Estimated by a model fitted to DFT

Within ML-r2SCAN+rVV10, cubic YbHg(110) deposited on trigonal silver subfluoride (01-11) is found to have a W_sep of 2.7 J m⁻².
Within ML-r2SCAN+rVV10, cubic V₃Sb(110) deposited on C15 ScNi₂(110) is found to have a W_sep of 5.93 J m⁻².
tetragonal Hf₅Te₄(110) deposited on tetragonal gold(I) iodide (001) was studied in ML-r2SCAN+rVV10 (remark: this method failed a lab check: work of separation), where its W_sep equals 0.43 J m⁻².
Within ML-r2SCAN+rVV10, cubic lanthanum tristannide (111) deposited on rhombohedral Pt₃Te₄(0001) is found to have a W_sep of 0.98 J m⁻².
Within ML-r2SCAN+rVV10, L12 VRh₃(100) deposited on monoclinic tantalum diantimonide (20-1) is found to have a W_sep of 3.1 J m⁻².
bcc niobium(100) deposited on trigonal BaMg₂Sb₂(10-11) was studied in ML-r2SCAN+rVV10 (remark: this method failed a lab check: work of separation), where its W_sep equals 1.51 J m⁻².
fcc cobalt(111) deposited on hexagonal gallium(II) sulfide (0001) was studied in ML-r2SCAN+rVV10 (remark: this method failed a lab check: work of separation), where its W_sep equals 0.75 J m⁻².
cubic titanium carbide (100) deposited on cubic indium arsenide (100) was studied in ML-r2SCAN+rVV10 (remark: this method failed a lab check: work of separation), where its W_sep equals 1.06 J m⁻².
Within ML-r2SCAN+rVV10, Fmmm Cs2P3(100) on I-43d Bi4Si3O12(110) is found to have a W_sep of 0.73 J m⁻².
tetragonal zirconium dihydride (101) deposited on cubic zirconia(110) was studied in ML-r2SCAN+rVV10 (remark: this method failed a lab check: work of separation), where its W_sep equals 1.49 J m⁻².
fcc copper(100) deposited on cubic ScPdSb(110) was studied in ML-r2SCAN+rVV10 (remark: this method failed a lab check: work of separation), where its W_sep equals 2.55 J m⁻².
Within ML-r2SCAN+rVV10, cubic V₃Sb(100) deposited on hexagonal zirconium(0001) is found to have a W_sep of 3.59 J m⁻².
Within ML-r2SCAN+rVV10, the anti-CdI2-structured diniobium carbide (01−11)/tantalum(110) interface (remark: this method has passed no lab check, and failed one on pairs that react) is found to have a W_sep of 4.43 J m⁻².
Within ML-r2SCAN+rVV10, C40 niobium digermanide (0001) deposited on half-Heusler LiAlSi(110) (remark: this method failed a lab check: work of separation) is found to have a W_sep of 1.89 J m⁻².
cubic HoTl(111) deposited on hexagonal iron monostannide (0001) was studied in ML-r2SCAN+rVV10, where its W_sep equals 2.89 J m⁻².
scheelite-type hafnium germanate (112) deposited on hexagonal manganese telluride (10-10) was studied in ML-r2SCAN+rVV10, where its W_sep equals 0.5 J m⁻².
Fm-3m ZrB12(111) on Fm-3m InTe(111) was studied in ML-r2SCAN+rVV10, where its W_sep equals 1.55 J m⁻².
cubic Ca₃BiN(100) deposited on tetragonal lithium hydroxide (001) was studied in ML-r2SCAN+rVV10, where its W_sep equals 1.12 J m⁻².
Within ML-r2SCAN+rVV10, tetragonal Nb₃B₂(100) deposited on cubic PtAl(111) is found to have a W_sep of 4.55 J m⁻².
Fm-3m Ag(111) on P63mc CdBr2(0001) was studied in ML-r2SCAN+rVV10 (remark: this method failed a lab check: work of separation), where its W_sep equals 0.37 J m⁻².
Within ML-r2SCAN+rVV10, hexagonal tungsten diboride (0001) deposited on grossite calcium dialuminate (100) (remark: this method failed a lab check: work of separation) is found to have a W_sep of 1.93 J m⁻².
Within ML-r2SCAN+rVV10, Pm-3m HfRu(100) on P63/mmc PtSb(10-10) is found to have a W_sep of 3.37 J m⁻².
hexagonal yttrium diboride (11-20) deposited on tetragonal Hf₅Te₄(110) was studied in ML-r2SCAN+rVV10, where its W_sep equals 1.72 J m⁻².
Immm V3B4(110) on Fm-3m TbAs(100) was studied in ML-r2SCAN+rVV10, where its W_sep equals 2.13 J m⁻².
Within ML-r2SCAN+rVV10, orthorhombic ruthenium diboride (100) deposited on hexagonal BaAgP(10-12) (remark: this method failed a lab check: work of separation) is found to have a W_sep of 1.91 J m⁻².
C2/m NbTe2(20-1) on P212121 BaSiO3(001) was studied in ML-r2SCAN+rVV10 (remark: this method failed a lab check: work of separation), where its W_sep equals 0.31 J m⁻².
tetragonal Cr₅B₃(101) deposited on hexagonal ruthenium(10-10) was studied in ML-r2SCAN+rVV10, where its W_sep equals 5.72 J m⁻².
tetragonal tungsten disilicide (001) deposited on stannite Cu₂CdGeTe₄(001) was studied in ML-r2SCAN+rVV10 (remark: this method failed a lab check: work of separation), where its W_sep equals 1.29 J m⁻².
fcc gold(100) deposited on rhombohedral bismuth telluride (0001) was studied in ML-r2SCAN+rVV10 (remark: this method failed a lab check: work of separation), where its W_sep equals 0.87 J m⁻².
Within ML-r2SCAN+rVV10, Fm-3m Co2MnSi(110) on Fm-3m Li2Te(110) (remark: this method failed a lab check: work of separation) is found to have a W_sep of 1.02 J m⁻².
Within ML-r2SCAN+rVV10, bcc cesium(110) deposited on orthorhombic Pd₂B(010) is found to have a W_sep of 1.21 J m⁻².
cubic YZn(111) deposited on fcc rhodium(100) was studied in ML-r2SCAN+rVV10, where its W_sep equals 4.39 J m⁻².